{"compound": "film of a-B0.7Ga0.3O1.5 on 4H-SiC", "method": "ML-r2SCAN with hybrid band edges", "remark": "a learned potential made the glass; this method failed a lab check", "conduction band offset (CBO, the insulator minus the semiconductor) [eV]": 1.51}
{"compound": "Ni2Rh4Sn2B (101) surface", "space_group": "I4/mmm, #139", "method": "ML-r2SCAN meta-GGA", "work function [eV]": 4.59}
{"compound": "CuMgF4", "space_group": "P-6m2, #187", "method": "ML-r2SCAN+rVV10", "electron band mass [mₑ]": 15.6}
{"compound": "Bi4Ge3O12(100) [I-43d]/InGaAs2(001) [P-4m2] [zincblende (100)] heterointerface", "method": "ML-r2SCAN+rVV10 with HSE06 band edges", "VBO (film − the substrate) [eV]": -2.68}
{"compound": "V5Mo6Mn", "space_group": "P321, #150", "method": "ML-r2SCAN meta-GGA", "plasma frequency [eV]": 4.64}
{"compound": "BAlO3", "space_group": "P63mc", "method": "ML-r2SCAN meta-GGA", "effective mass (holes) [mₑ]": 2.61}
{"compound": "single-layer PtSe2/NiAl(110) interface", "method": "ML-r2SCAN+rVV10 with HSE06 band edges", "remark": "this method failed a lab check", "n-type Schottky barrier height [eV]": 1.02}
{"compound": "Ti5Te4(100) [I4/m]/RbLaO2(10-14) [R-3m] stack", "method": "ML-r2SCAN+rVV10", "remark": "this method failed a lab check", "ideal work of separation (W_sep) [J/m2]": 0.41}
{"compound": "amorphous Se69Ta31 oxide", "method": "ML-r2SCAN+rVV10", "remark": "a learned potential made the glass", "formation energy E_f [eV atom⁻¹]": -1.75}
{"compound": "thallium orthosilicate", "space_group": "P42/nmc, #137", "method": "ML-r2SCAN+rVV10", "formation energy [eV atom⁻¹]": -1.53}
{"compound": "AgC2N3", "space_group": "Pnma", "method": "ML-evGW0", "estimated Eg [eV]": 5.84}
{"compound": "SrAgSCl (001) surface", "space_group": "P4/nmm, #129", "system": "from the bulk band edges", "method": "ML-HSE06 hybrid DFT", "E_vac − E_VBM [eV]": 6.16}